ML-r2SCAN+rVV10 with HSE06 band edges predicts that monolayer SnO supported on PdBi2 (remark: this method failed a lab check) has an electron barrier of 1.54 eV.

ML-r2SCAN meta-GGA predicts that orthorhombic CF5KO3PbSb in Pbca has a mean electron effective mass of 3.3 m_e.

an ML model of a learned potential gives amorphous Ga44Se56 a density of 4.49 g/cm³.

ML-r2SCAN+rVV10 predicts that Pt(001) on CoSi2(110) (fluorite structure) (remark: this method failed a lab check) has a work of separation of 4.77 J/m².

ML-r2SCAN meta-GGA gives an amorphous SiO2/HfO2 stack with an oxide layer whose cations are 75% holmium and 25% radium (remark: a learned potential made the glass; this method failed a lab check; the HfO2 is largely crystalline) a threshold shift of -0.566 V.

ML-r2SCAN meta-GGA predicts that the (100) surface of orthorhombic CoNi intermetallic in Pbcm has a work function of 4.94 eV.

ML-r2SCAN+rVV10 gives orthorhombic Np3Rb4S11Sb2Sc in Pmn2_1 a bulk modulus of 39.0 GPa.

ML-r2SCAN+rVV10 gives rhombohedral AsO3Sc (21-31) in R-3 a surface energy of 0.51 J/m2.

ML-r2SCAN+rVV10 predicts that Ti(0001) on top of MoC(10−11) (remark: this method failed a lab check) has a work of separation of 4.92 J/m².

ML-r2SCAN meta-GGA predicts that the (112) surface of Cs2HgGe in Cmcm has an ionization energy of 1.96 eV.

ML-r2SCAN+rVV10 predicts that a single P ↔ Cd site swap in monoclinic Cd2O7P2 in C2/c (charge: 0) has an energy to exchange two nearby atoms of 5.07 eV.

ML-r2SCAN meta-GGA gives the Mg3Mo/a-Al2O3 interface (remark: a learned potential made the glass; this method failed a lab check) an effective work function of 3.41 eV.